Approximate values from a learned model (not calculations):

crystal	space group	case	functional	remark	result
AlCdInSiTe7	I-4	-	ML-TASK	-	predicted Eg 1.85 eV
KCu₂H₃S₂O₁₀	C2/m, #12	-	ML-r2SCAN	-	K0 54 GPa
orthorhombic Pd₃Te₂(010) on a high-temperature BaGeO₃(001) substrate	-	-	ML-r²SCAN+rVV10 with HSE06 band edges	this method failed a lab check	barrier height ΦBn 2.02 eV
indium cobalt ruthenium nitride In₂Co₉RuN₃	P31m, #157	(101̄0) surface plane	ML-r2SCAN	-	surface formation energy 1.47 J m⁻²